Predictions of a model fitted to DFT for real and hypothetical materials (not first-principles results):

Hf₃Ti₄Al₂BN₃ in Imm2, no. 44 by ML-r2SCAN -> shear modulus of elasticity 125 GPa
CaLaZn2In2 in Cm by ML-r2SCAN -> shear modulus of elasticity 35.8 GPa
HoYNi₄Sn₂ in P-6m2, no. 187 by ML-r2SCAN -> shear modulus of elasticity 50 GPa
CoCuGe₂ in Pm, no. 6 by ML-r2SCAN -> shear modulus of elasticity 62 GPa
Mg₃Zn₁₁O₁₄ in R3, no. 146 by ML-r²SCAN+rVV10 -> shear modulus of elasticity 42.6 GPa
Zr₆Ta₅Al₃C₉ in C2/m, no. 12 by ML-PBEsol -> shear modulus of elasticity 135 GPa
Li6CuH8 in Fm-3m by ML-r2SCAN -> shear modulus of elasticity 32.1 GPa
CsK4Cd2Sb2H3 in P-1 by ML-r2SCAN -> shear modulus of elasticity 7.8 GPa
Co₂₀Cu₉Pd₆ in Ama2, no. 40 by ML-r²SCAN+rVV10 -> shear modulus of elasticity 72 GPa
HoNiGe₃ in Cmmm, no. 65 by ML-r2SCAN -> shear modulus of elasticity 70 GPa
Sb₂SnO₄ in Imma, no. 74 by ML-r²SCAN+U -> shear modulus of elasticity 13.2 GPa
CeTi₃ZnTeIrRu₂ in I-4m2, no. 119 by ML-PBEsol -> shear modulus of elasticity 57 GPa
CaMgPd₂ in P4/mmm, no. 123 by ML-r2SCAN -> shear modulus of elasticity 26.8 GPa
MgBe₁₃C₃N₆ in P-1, no. 2 by ML-r2SCAN -> shear modulus of elasticity 175 GPa
SrGa4P2 in P42/mnm by ML-PBEsol -> shear modulus of elasticity 29.5 GPa
VCr₂CoO₈ in P1, no. 1 by ML-r²SCAN+rVV10 -> shear modulus of elasticity 66 GPa